Machine-learning estimates, not calculations

surrogate r2SCAN+rVV10 run on cobalt(0001)/Zr-terminated aluminium diboride-type zirconium diboride (0001) interface (remark: this method has passed no lab check, and failed one on pairs that react) finished: work of separation = 4.81 J/m²
surrogate r2SCAN+rVV10 run on Fd-3m LaRu2(100) on Pm-3m BaNbO3(100) finished: work of separation = 2.18 J/m²
surrogate r2SCAN+rVV10 run on Cmcm chromium monoboride (021) on top of Pbam calcium orthostannate (010) (remark: this method failed a lab check: work of separation) finished: work of separation = 3.68 J/m²
surrogate r2SCAN+rVV10 run on P4/mmm Ba2Nb5O9(001) on top of P4/nmm thulium oxyiodide (001) (remark: this method failed a lab check: work of separation) finished: work of separation = 0.79 J/m²
surrogate r2SCAN+rVV10 run on I-42m copper zinc germanium sulfide (110) on top of Pca21 hafnium oxide (210) finished: work of separation = 0.78 J/m²
surrogate r2SCAN+rVV10 run on P4mm PbTiO3(100) on Pa-3 PtAs2(110) finished: work of separation = 0.84 J/m²
surrogate r2SCAN+rVV10 run on P42/mnm GeO2(110) on F-43m CdS(110) finished: work of separation = 0.39 J/m²
surrogate r2SCAN+rVV10 run on P41212 silica(001) on top of Pm-3m Ca3SnO(100) finished: work of separation = 2.6 J/m²
surrogate r2SCAN+rVV10 run on R-3m Bi(01-12) on I-42d CuInTe2(110) (remark: this method failed a lab check: work of separation) finished: work of separation = 0.35 J/m²
surrogate r2SCAN+rVV10 run on P4/mmm iron platinum (001) on top of I4/mcm pentatungsten trisilicide (100) finished: work of separation = 3.81 J/m²
surrogate r2SCAN+rVV10 run on P3121 IrGe4(0001) on top of 6H silicon carbide (0001)A (remark: this method failed a lab check: work of separation) finished: work of separation = 4.32 J/m²
surrogate r2SCAN+rVV10 run on Hf(0001) on YPO4(100) (zircon structure) (remark: this method failed a lab check: a work of adhesion's change between two substrates) finished: work of separation = 1.48 J/m²
surrogate r2SCAN+rVV10 run on Fm-3m palladium(111) on top of I4/mmm barium peroxide (001) (remark: this method failed a lab check: work of separation) finished: work of separation = 0.91 J/m²
surrogate r2SCAN+rVV10 run on Fm-3m Al(100) on Fm-3m PbF2(111) (remark: this method failed a lab check: work of separation) finished: work of separation = 0.82 J/m²
surrogate r2SCAN+rVV10 run on Fm-3m praseodymium nitride (100) on top of F-43m gallium phosphide (100) finished: work of separation = 1.68 J/m²
surrogate r2SCAN+rVV10 run on Fm-3m CoSi2(111) on F-43m ScPdSb(110) (remark: this method failed a lab check: work of separation) finished: work of separation = 2.06 J/m²